Surrogate-model predictions

## YRh2(111) (Fd-3m) on Ti2AlC(0001) (P63/mmc)
ML-predicted r2SCAN+rVV10 results
work of separation: 3.8 J/m²